Surrogate-model predictions

crystal; space group; case; functional; result
wurtzite ZnO; P63mc; complex of a K_Zn substitution and substitutional strontium on the zinc sublattice; surrogate HSE06; association energy for K_Zn(-1) + Sr_Zn(0) → K_Zn–Sr_Zn(-1) 0.02 eV
silicon; -; substitutional O on the Si sublattice paired with an extra, interstitial N atom; ML-HSE06; pair binding energy (O_Si(+1) + N_i(0) → O_Si–N_i(+1)) 2.46 eV
HfZrO4; Pc; P_Zr-P_Zr complex, an ordered alloy; estimated HSE06; binding energy for P_Zr(-3) + P_Zr(-1) → P_Zr–P_Zr(-4) 0.78 eV
Hf1 O2; #29; silicon substituting for hafnium neighboring vanadium in an interstitial position; estimated HSE06; binding energy Eb (positive if bound) for Si(Hf)⁰ + vanadium(i)³⁺ -> (Si(Hf)–vanadium(i))³⁺ 1.51 eV
beta-Ga2O3; C2/m; one Sn atom in place of a host Ga atom as a nearest neighbour of the Y_Ga substitutional defect; surrogate HSE06; binding energy (positive if they attract) (Fermi level at the conduction band's bottom) -0.03 eV
SiGe, ordered as zinc blende (the real alloy is random); -; Sb_Si-Cr_i complex; surrogate HSE06; binding energy (positive if they attract) (between neutral defects) 0.22 eV
4H-SiC; -; Se at a site normally held by C adjacent to a single Cl atom replacing C; surrogate HSE06; binding energy in the neutral charge state 0.59 eV
zircon-type HfSiO4; -; V_Hf-V_O complex; ML-estimated HSE06; binding energy with the Fermi level at the conduction band's bottom -1.82 eV
β-Si3N4; -; one C atom in place of a host Si atom and interstitial Na on neighbouring sites; estimated HSE06; complex binding energy, C_Si(-2) + Na_i(+1) → C_Si–Na_i(-1) 2.83 eV
theta-Al2O3; C2/m; complex of P substituting for Al and a Fe atom at an interstitial site; ML-HSE06; binding energy (positive if they attract) (P_Al(0) + Fe_i(0) → P_Al–Fe_i(0)) 1.13 eV
α-quartz SiO2; -; first-neighbour pair formed by the Cu_i defect and substitutional Se on the O site; ML-predicted HSE06; Fermi-level-dependent binding energy at the conduction band's bottom 0.83 eV
zinc-blende GaAs; F-43m; complex of the Ge-on-Ga substitution and a single As vacancy at nearest-neighbour separation; ML-HSE06; binding energy (positive if they attract) (Ge_Ga(+1) + v_As(+1) → Ge_Ga–v_As(+2)) 0.23 eV
wurtzite AlN; -; Mg on Al's site next to interstitial Mn; ML-predicted HSE06; neutral complex dissociation energy 3.52 eV
cubic Sc2O3; Ia-3; I on O's site next to Sn on Sc's site; ML-estimated HSE06; binding energy at E_F = the conduction band's bottom 0.6 eV
bulk 2H-WS2; -; N_S-Cu_i pair; ML-HSE06; binding energy (Fermi level at the valence band's top) 1.03 eV
wurtzite GaN; -; Cd_Ga-Hf_Ga complex; ML-HSE06; binding energy for E_F pinned at the conduction band's bottom 0.56 eV